# Properties predicted by machine learning for known or invented materials (not simulated directly)

With ML-r2SCAN+rVV10, we obtain for monolayer MoSe2 on NiAl(110) a work per unit area to rigidly separate the interface of 0.74 J m-2.
Calculations on ML PdSe<sub>2</sub> contacted by MoSi<sub>2</sub> (110) with ML-r2SCAN+rVV10 yield a work per unit area to rigidly separate the interface of 2.11 J m-2.
With ML-r2SCAN+rVV10, we obtain for ML PtSe<sub>2</sub> contacted by AuAl<sub>2</sub> (111) a work per unit area to rigidly separate the interface of 0.91 J m-2.
With ML-r2SCAN+rVV10, we obtain for monolayer MoSi2N4 on MoSi2(110) a work per unit area to rigidly separate the interface of 0.38 J m-2.
Calculations on ML BiOI contacted by ZrTe<sub>2</sub> with ML-r2SCAN+rVV10 yield a work per unit area to rigidly separate the interface of 0.22 J m-2.
Calculations on ML PdS<sub>2</sub> contacted by Re (0001) with ML-r2SCAN+rVV10 yield a work per unit area to rigidly separate the interface of 3.47 J m-2.
With ML-r2SCAN+rVV10, we obtain for ML TiS<sub>3</sub> contacted by Ru (0001) a work per unit area to rigidly separate the interface of 3.02 J m-2.
With ML-r2SCAN+rVV10, we obtain for ML WSe<sub>2</sub> contacted by Pt (110) a work per unit area to rigidly separate the interface of 1.38 J m-2.
With ML-r2SCAN+rVV10, we obtain for monolayer WSe2 on Mo(111) a work per unit area to rigidly separate the interface of 1.30 J m-2.
With ML-r2SCAN+rVV10, we obtain for monolayer PdSe2 on Ag(110) a work per unit area to rigidly separate the interface of 1.00 J m-2.
With ML-r2SCAN+rVV10, we obtain for monolayer Bi2Se3 on HfN(100) a work per unit area to rigidly separate the interface of 2.18 J m-2.
With ML-r2SCAN+rVV10, we obtain for monolayer PtS2 on ZrSiS a work per unit area to rigidly separate the interface of 0.28 J m-2.
With ML-r2SCAN+rVV10, we obtain for ML SnSe contacted by Au (100) a work per unit area to rigidly separate the interface of 1.02 J m-2.
With ML-r2SCAN+rVV10, we obtain for ML SnO contacted by Ti<sub>3</sub>C<sub>2</sub>Cl<sub>2</sub> a work per unit area to rigidly separate the interface of 0.19 J m-2.
Calculations on ML MoSSe (Se side down) contacted by RhTe<sub>2</sub> with ML-r2SCAN+rVV10 yield a work per unit area to rigidly separate the interface of 0.32 J m-2.
Calculations on monolayer PtS2 on NbN(100) with ML-r2SCAN+rVV10 yield a work per unit area to rigidly separate the interface of 1.98 J m-2.
Calculations on ML phosphorene contacted by Ru (10-10) with ML-r2SCAN+rVV10 yield a work per unit area to rigidly separate the interface of 5.21 J m-2.
Calculations on ML PdSe<sub>2</sub> contacted by As (0001) with ML-r2SCAN+rVV10 yield a work per unit area to rigidly separate the interface of 0.30 J m-2.
Calculations on ML BiOCl contacted by CoSi<sub>2</sub> (110) with ML-r2SCAN+rVV10 yield a work per unit area to rigidly separate the interface of 0.27 J m-2.
With ML-r2SCAN+rVV10, we obtain for monolayer MoTe2 on Sc(0001) a work per unit area to rigidly separate the interface of 1.64 J m-2.
Calculations on ML InSe contacted by IrTe<sub>2</sub> with ML-r2SCAN+rVV10 yield a work per unit area to rigidly separate the interface of 0.28 J m-2.
Calculations on ML Sb<sub>2</sub>Te<sub>3</sub> contacted by CuZn (110) with ML-r2SCAN+rVV10 yield a work per unit area to rigidly separate the interface of 0.82 J m-2.
With ML-r2SCAN+rVV10, we obtain for ML GaS contacted by HfN (100) a work per unit area to rigidly separate the interface of 1.91 J m-2.
With ML-r2SCAN+rVV10, we obtain for monolayer GeS on Fe(110) a work per unit area to rigidly separate the interface of 3.27 J m-2.